Values estimated by a neural network for possibly hypothetical materials

When La on Ca's site in BaCa2Te3 (P-3m1) is calculated with ML-DD-RSH-CAM (remark: further charges may be stable), the ε(+/0) − E_v is 2.40 eV.

We ran ML-r²SCAN on monoclinic double perovskite HoO₆SbSr₂ and found that its optical dielectric constant calculated with r2SCAN is 3.73.

When the pyrite-type RuTe₂ (100)/cubic NaBr (100) interface is calculated with ML-r2SCAN+rVV10 with HSE06 band edges, the valence-band offset (RuTe₂ minus NaBr) is 1.78 eV.

We ran ML-HSE06 on Ba2Hf7O16 (R-3) and found that its ε_∞ is 4.10.

When amorphous GaTiON (26.5 at.% Ga, 15.5 at.% Ti, 32.5 at.% O and 25.5 at.% N) is calculated with ML-r2SCAN+rVV10 (remark: a learned potential made the glass), the modulus of elasticity is 132 GPa.

When tetragonal CuI₂Li (I-42d) is calculated with ML-HSE06, the predicted energy band gap is 3.77 eV.

We ran ML-r²SCAN on the (10-10) surface of K3ZrSi2H2PtO7 (P3m1) (from the bulk band edges) and found that its ionization energy is 3.03 eV.

We ran ML-r2SCAN+rVV10 with HSE06 band edges on a film of cubic ScPt₃ (111) on rhombohedral MoS₂ (0001) (remark: this method failed a lab check) and found that its electron Schottky barrier is 0.50 eV.

We ran ML-r2SCAN with HSE06 band edges on Ni on Li's site in AgLiHgSiS4 (I-4) (remark: further charges may be stable) and found that its ε(+/0) − E_v is 1.41 eV.

When rhombohedral potassium tetraselenoantimonate (R3c) is calculated with ML-r2SCAN and r2SCAN+rVV10, the static ε_r is 8.0.

We ran ML-r2SCAN+D4 on the (0001) surface plane of rhombohedral scandium oxybromide (R-3m) and found that its ionization energy is 7.25 eV.

We ran ML-r2SCAN+rVV10 on the tetragonal TeO₂ (100)/orthorhombic Sb₂Se₃ (100) interface (remark: this method failed a lab check) and found that its work of separation is 0.24 J/m^2.

We ran ML-r2SCAN+rVV10 on the (001) surface plane of monoclinic Bi₃La₄N₂ (Cm) and found that its vacuum work function is 3.48 eV.

When H in an interstitial position in tetragonal B₈N₁₂O₇Sr₉ (P422) is calculated with ML-HSE06 (remark: further charges may be stable), the ε(+/0) − E_v is 2.03 eV.

When amorphous SiScON (25.2 at.% Si, 14.2 at.% Sc, 38.8 at.% O and 21.8 at.% N) is calculated with an ML model of a learned potential, the mass density is 3.05 g/cm³.

When the 1L WSe₂/Sc₀.₆Er₀.₄O₁.₅ interface is calculated with ML-r2SCAN with hybrid band edges (remark: a learned potential made the glass; this method failed a lab check; 4f levels left out), the conduction band offset (Sc₀.₆Er₀.₄O₁.₅ relative to WSe₂) is 2.42 eV.

When amorphous aluminum lanthanum lead oxide (La/(Al+La+Pb) = 0.27, Pb/(Al+La+Pb) = 0.2) is calculated with ML-r²SCAN (remark: a learned potential made the glass), the ε(0) is 15.6.

We ran ML-r²SCAN on the (112) surface plane of orthorhombic B₇CoY₃ (Cmcm) and found that its vacuum work function is 3.35 eV.

When Fe-Sr-Zr-B glass (24 at.% Sr, 12 at.% Zr and 9 at.% B, balance Fe) is calculated with ML-r²SCAN (remark: a learned potential made the glass), the mass density is 5.13 g/cm³.

When monoclinic CuMgO₁₀Se₄ (P2₁) is calculated with ML-HSE06, the predicted energy band gap is 3.73 eV.

When amorphous Se-Sb-As (20 at.% Sb and 6 at.% As, balance Se) is calculated with ML-r2SCAN+rVV10 (remark: a learned potential made the glass), the mass density is 4.81 g/cm³.

When a film of body-centered tetragonal In (110) on rhombohedral MoS₂ (0001) is calculated with ML-r2SCAN+rVV10 with HSE06 band edges (remark: this method failed a lab check), the electron Schottky barrier is 0.39 eV.

When O migration by the vacancy mechanism in Ac2O3 (Ia-3) (charge: -2, path: the easiest) is calculated with ML-r2SCAN on a learned potential's paths, the migration energy is 0.80 eV.

When monolayer SnS on ZrC(100) is calculated with ML-r2SCAN+rVV10 with HSE06 band edges (remark: this method failed a lab check), the electron Schottky barrier is 1.19 eV.